1. tetragonal AuZr4 (space group I4/m): ML-r2SCAN unscreened plasma frequency 3.46 eV
2. tetragonal Y5Pd2Al (space group I4/mcm): ML-r2SCAN unscreened plasma frequency 2.11 eV